# ML estimates for known or invented materials (not calculations)

[ML-r²SCAN] Ge2SiSe6 in Ibam: hole mass = 1.40 m_e
[ML-r²SCAN] MoCaSrRaO6 in F-43m, #216: hole mass = 2.48 m_e
[ML-r²SCAN] MgTaVO6 (magnesium tantalum vanadium oxide) in P21, #4: hole mass = 3.07 m_e
[ML-r2SCAN+rVV10, averaged at 300 K] LiLa2SiBO7 in Imm2: mean hole mass = 2.93 mₑ
[ML-r2SCAN+U] LaMn4O10Lu3 in C2/m, #12: hole mass = 4.0 m_e
[ML-r2SCAN+rVV10] PaKH2Br8 in P-1, #2: hole mass = 4.2 m_e
[ML-r²SCAN] Al2Ca5Si2P6N2 in Pbcn, #60: hole mass = 0.78 m_e
[ML-r²SCAN] SnB5O7F3 in Cmc21, #36: hole mass = 3.05 m_e